1. Pt3Lu4O12 (R-3, no. 148): ML-r2SCAN, quasi-harmonic to first order mean linear thermal expansion at 300 K by r2SCAN 6 10⁻⁶/K
2. Sc5S7 (P-1, no. 2): ML-r2SCAN+rVV10, quasi-harmonic to first order mean linear thermal expansion at 300 K by r2SCAN 11 10⁻⁶/K
3. Ni4La3Ca3 (R-3, no. 148): ML-r2SCAN+rVV10, quasi-harmonic to first order mean linear thermal expansion at 300 K by r2SCAN 14 10⁻⁶/K
4. Pd3CaBa2Sb4 (P-4m2, no. 115): ML-r2SCAN, quasi-harmonic to first order mean linear thermal expansion at 300 K by r2SCAN 15 10⁻⁶/K
5. IrRhFe4 (P4/mmm, no. 123): ML-r2SCAN, quasi-harmonic to first order mean linear thermal expansion at 300 K by r2SCAN 9 10⁻⁶/K
6. Pd2Ag7Ga14In7Eu3 (P1, no. 1): ML-r²SCAN mean linear thermal expansion at 300 K 18 ppm/K
7. Al5C3N (P63/mmc): ML-r²SCAN mean linear thermal expansion at 300 K 6 ppm/K
8. MgGe2O5 (P-4m2, no. 115): ML-r2SCAN, quasi-harmonic to first order mean linear thermal expansion at 300 K by r2SCAN 5 10⁻⁶/K
9. CrB31N32 (C2/c, no. 15): ML-r²SCAN mean linear thermal expansion at 300 K 3 ppm/K
10. NbTbO4 (P2/c, no. 13): ML-r2SCAN, quasi-harmonic to first order mean linear thermal expansion at 300 K by r2SCAN 8 10⁻⁶/K
11. C4H10Sb (P2_13, no. 198): ML-r2SCAN+rVV10, quasi-harmonic to first order mean linear thermal expansion at 300 K by r2SCAN 29 10⁻⁶/K
12. MgAl3N (Pm-3m, no. 221): ML-r²SCAN mean linear thermal expansion at 300 K 14 ppm/K
13. Nb2Y3BaN7 (F-43m, no. 216): ML-r²SCAN mean linear thermal expansion at 300 K 7 ppm/K
14. Ti3O2 (P4/mbm, no. 127): ML-r²SCAN mean linear thermal expansion at 300 K 7 ppm/K
15. ordered Al0.25Ga0.75Sb (P-43m, no. 215): ML-r2SCAN+rVV10 mean linear thermal expansion at 300 K 6 ppm/K
16. Al2VCu (Fm-3m): ML-r²SCAN mean linear thermal expansion at 300 K 12 ppm/K